README: all listed values are machine-learned estimates of what the stated method would give and should not be cited as calculations or measurements. Some random noise has been added.

For substitutional Bi at the boundary between SiGe(110) and a film of Lu (hcp) (remark: an idealized interface), the interfacial dopant segregation energy at the surrogate DFT (r2SCAN) level of theory is -0.9 eV.
The predicted minimum segregation energy (interface minus semiconductor interior, at the most favourable site) for Bi occupying one Ge site at the interface that Ge(111) forms with ScIr2 (relaxed from COD 2310175) (remark: an idealized interface), using surrogate DFT (r2SCAN), is -1.4 eV.
Next is the Na interstitial at the buried interface of Sr5Si3 (relaxed from COD 8101453)-covered SiGe(001) (remark: an idealized interface), where surrogate DFT (r2SCAN) puts the solute segregation energy (energy with the dopant at its preferred interface site less that with it in the semiconductor) at about -1.2 eV.
With exchange and correlation described by surrogate DFT (r2SCAN), the interfacial segregation energy (energy at the preferred interface site, taking the semiconductor interior as zero) for the Zn interstitial at the interface of Sc on Ge(110) (remark: an idealized interface) is about -2.3 eV.
Surrogate DFT (r2SCAN) puts the segregation energy per atom (most stable interface position minus a position inside the semiconductor) for one Sc atom in an interstitial position at the junction of YPd3 and Ge(001) (remark: an idealized interface) at about -0.94 eV.
For Se occupying one Si site at the HfMo2/Si(110) interface (remark: an idealized interface), the solute segregation energy (energy with the dopant at its preferred interface site less that with it in the semiconductor) at the surrogate DFT (r2SCAN) level of theory is about -2.3 eV.
